ML-r²SCAN predicts that a TiAl2/3C-SiC (001) stack has an areal energy density of the interface of 2.2 J/m^2.
ML-r²SCAN predicts that a MoN/Ga2AsSb (001) stack has an areal energy density of the interface of -2.4 J/m^2.
ML-r²SCAN predicts that an ErPt2/6H-SiC (000-1) stack has an areal energy density of the interface of 1.1 J/m^2.
ML-r²SCAN predicts that a ScPd/AlSb (110) stack has an areal energy density of the interface of 0.2 J/m^2.
ML-r²SCAN predicts that a Ca/Ga2AsP (001) stack has an areal energy density of the interface of -3.1 J/m^2.
ML-r²SCAN predicts that a Sm/c-BN (110) stack has an areal energy density of the interface of 1.5 J/m^2.
ML-r²SCAN predicts that a Ca5Ag3/GaN (000-1) stack has an areal energy density of the interface of 0.8 J/m^2.
ML-r²SCAN gives a Ni3Si/ZnO (000-1) stack an areal energy density of the interface of 1.4 J/m^2.
ML-r²SCAN gives a TiRu/InAlAs2 (001) stack an areal energy density of the interface of 1.0 J/m^2.
ML-r²SCAN predicts that TiAl3 on AlAs(001) has an areal energy density of the interface of 1.1 J/m^2.
ML-r²SCAN gives WGe2 on In2AsP(110) an areal energy density of the interface of 1.2 J/m^2.
ML-r²SCAN predicts that a LaIr2/BP (001) stack has an areal energy density of the interface of 0.7 J/m^2.
ML-r²SCAN predicts that a Ta/GaSb (110) stack has an areal energy density of the interface of 0.7 J/m^2.
ML-r²SCAN gives LaSi on Ge(001) an areal energy density of the interface of -0.3 J/m^2.
ML-r²SCAN predicts that La3Se4 on InGaAs2(001) has an areal energy density of the interface of 0.5 J/m^2.
ML-r²SCAN predicts that a MgB2/Ge (111) stack has an areal energy density of the interface of 0.8 J/m^2.
ML-r²SCAN gives a PdCu/H-terminated diamond (001) stack an areal energy density of the interface of 1.6 J/m^2.
ML-r²SCAN gives ZrMo2 on Ga2AsP(110) an areal energy density of the interface of 0.1 J/m^2.
ML-r²SCAN predicts that a ScGa3/Ga2AsSb (110) stack has an areal energy density of the interface of 0.6 J/m^2.
ML-r²SCAN predicts that NbPd3 on CdSe(10-10) has an areal energy density of the interface of 0.8 J/m^2.
ML-r²SCAN gives a Co/GaN (000-1) stack an areal energy density of the interface of 2.7 J/m^2.
ML-r²SCAN predicts that a Ba/AlGaN2 (0001) stack has an areal energy density of the interface of 0.8 J/m^2.
ML-r²SCAN predicts that a HfN/CdTe (001) stack has an areal energy density of the interface of 0.9 J/m^2.
ML-r²SCAN predicts that a NiSi2/O-terminated diamond (001) stack has an areal energy density of the interface of -2.3 J/m^2.
ML-r²SCAN predicts that a CoGa3/GaP (001) stack has an areal energy density of the interface of 0.9 J/m^2.
ML-r²SCAN gives a Pt2Ge/Si (110) stack an areal energy density of the interface of -0.7 J/m^2.
ML-r²SCAN predicts that an YSn3/InGaP2 (001) stack has an areal energy density of the interface of -0.1 J/m^2.
ML-r²SCAN gives a TiPdGe/4H-SiC (0001) stack an areal energy density of the interface of 1.3 J/m^2.
ML-r²SCAN gives ErPt3 on AlGaSb2(001) an areal energy density of the interface of 0.0 J/m^2.
ML-r²SCAN gives a Nb3Ge/InAlP2 (110) stack an areal energy density of the interface of 0.4 J/m^2.
ML-r²SCAN predicts that MnPt3 on AlN(0001) has an areal energy density of the interface of 2.2 J/m^2.
ML-r²SCAN predicts that a Zr3Si2/BAs (001) stack has an areal energy density of the interface of 0.6 J/m^2.